Machine-learning estimates, not calculations

* wurtzite BeO (P63mc), C on Be's site next to Si on Be's site: ML-HSE06 binding energy (positive if they attract) (C_Be(0) + Si_Be(+2) → C_Be–Si_Be(+2)) 0.63 eV
* HfO2 (Pca21), Lu on Hf's site next to Nb on Hf's site: ML-estimated HSE06 binding energy (positive if they attract) (Fermi level at mid-gap) 0.27 eV
* cadmium(II) telluride, antimony hopping between interstitial positions, q=+1: estimated r2SCAN migration barrier 0.55 eV
* cubic CeO2, Fe on Ce's site next to Te on O's site: ML-predicted HSE06 binding energy (positive if they attract) (between neutral defects) 1.88 eV
* CaF2 (Fm-3m), As on F's site next to Li on Ca's site: estimated HSE06 binding energy (positive if they attract) (As_F(+2) + Li_Ca(-1) → As_F–Li_Ca(+1)) 2.64 eV
* 4H-carborundum, Al_C-Ge_Si pair: ML-predicted HSE06 binding energy (positive if they attract) (Al_C(0) + Ge_Si(0) → Al_C–Ge_Si(0)) 0.14 eV
* zinc(II) oxide, Al_Zn-Cuᵢ pair: ML-predicted HSE06 binding energy (positive if they attract) (Fermi level at the valence band's top) -1.14 eV
* HfZrO4 (Pc), Hf on Zr's site next to P on Zr's site, an ordered alloy: ML-estimated HSE06 (remark: shallow levels aren't counted) transition level above valence band (+1/-1) 4.3 eV
* cuprite (dicopper oxide), Sn_Cu-Hᵢ pair: surrogate HSE06 binding energy (positive if they attract) (Fermi level at the conduction band's bottom) 0.42 eV
* magnesia, C_Mg-Zr_Mg pair: ML-estimated HSE06 binding energy (positive if they attract) (C_Mg(+2) + Zr_Mg(+2) → C_Mg–Zr_Mg(+4)) -0.55 eV
* zinc-blende SiGe (F-43m), C on Si's site next to Ga on Ge's site, an ordered alloy: ML-estimated HSE06 binding energy (positive if they attract) (Fermi level at the conduction band's bottom) 0.24 eV
* gallium(III) nitride, P_Ga-V_Ga pair: estimated HSE06 (remark: shallow levels aren't counted) transition level above valence band (0/-1) 1.65 eV
* cubic scandium(III) oxide (Ia3̄), Se_O-Ti_Sc pair: ML-predicted HSE06 binding energy (positive if they attract) (Se_O(+2) + Ti_Sc(+1) → Se_O–Ti_Sc(+3)) -0.08 eV
* beta-gallia, I_O-V_O pair: surrogate HSE06 binding energy (positive if they attract) (I_O(+1) + v_O(+2) → I_O–v_O(+3)) 0.08 eV
* hafnium orthosilicate (I4₁/amd), Mo_Si-P_Si pair: estimated HSE06 (remark: shallow levels aren't counted) transition level above valence band (+2/+1) 3.43 eV
* alpha-aluminium oxide, Li_Al-Si_Al pair: estimated HSE06 (remark: shallow levels aren't counted) transition level above valence band (+1/0) 0.88 eV